Properties predicted by machine learning for possibly hypothetical materials.

formula, space group, system, method, result
Ca6PuS6N6, P4/mbm, -, ML-r2SCAN, electrical resistivity times electron MFP 222 ×10⁻¹⁶ Ω m²
SrMnCoO6, "P312, no. 149", for T = 300 K, ML-r2SCAN, four-phonon percentage of the total scattering rate of heat-carrying phonons 5.0
Hf3NiPt2Al3, "P-62m, no. 189", -, ML-r2SCAN, real part of the dielectric function at 633 nm 4
NaY(SO4)2, P-3, -, ML-r²SCAN shifted to the HSE06 gap, Abbe number 70
Ti2GaN, P63/mmc, neutral Ga vacancy, ML-r2SCAN, vacancy-induced change in total magnetic moment 0.01 Bohr magnetons
Ca2SmZn4Pd16Rh3, "I4mm, no. 107", -, ML-r2SCAN, imaginary part of the interband dielectric function at 0.75 eV 61
Ca4ZnInAu4, Pm, -, ML-r2SCAN, imaginary part of the interband dielectric function at 1 eV 34
LiInNi3O6, "P6422, no. 181", -, ML-r²SCAN+U, maximum local moment m_max 1.5 Bohr magnetons
GdNbO4, I41/amd, -, ML-HSE06, index of refraction (n) 1.9
BaTaRuAs2, I-4m2, -, ML-r2SCAN, electronic density of states at the Fermi level N(EF) 0.53 per eV per atom
ScCoNi, "Imma, no. 74", -, ML-r2SCAN, slope of ln(magnetic moment) vs. ln(volume) 1.5
rhombohedral BiFeO3(11-20)/monoclinic ZrO2(11-1) interface, -, -, ML-r²SCAN+rVV10, interface dipole potential -0.1 eV